Estimates, from a fitted model

# ML-estimated volume per atom [Å³]; ML-estimated energy of formation [eV/atom]
K₅O₅I = 20.2 -1.44
SrSnF6 = 17.21 -3.28
Ag₃SrSe₂ = 23.1 -0.78
GaDy₃Se = 25.1 -1.09
P2₁2₁2₁ ZnNaSbO₄ = 12.20 -1.84
K3InV2O8 = 15.62 -2.36
Mo0.8Ni4W0.2 = 11.67 -0.07
GeMgRh = 16.10 -0.59
Pbcn Sn₂Mn₃H₁₂S₇N₄ = 14.64 -0.48
FeInB₂O₆ = 9.72 -2.24
CaTb3AgAs4 = 23.7 -1.32
Sn₂BaK₂F₁₄ = 15.55 -2.97
P-3m1 CsK2S8TbV2 = 27.8 -1.40
NiSnSr = 24.7 -0.49
DyNiAs2 = 17.99 -0.93
Ni₃Fe₄Li₃BaF₂₃ = 12.02 -2.73
VYbSb₃ = 23.6 -0.56
Cu2Ru3Se6 = 18.60 -0.38
Cl7CsH12InN3 = 15.52 -0.87
Y₂Ti₂KN₂O₅ = 13.09 -2.86
Li5.19PS4O1.25Cl1.81 = 17.92 -1.53
SrNaH₆Al = 11.38 -0.35
Fe₂Ba₃As₆H₆S₁₈ = 21.5 -0.66
selenium tetrafluoride = 15.68 -1.68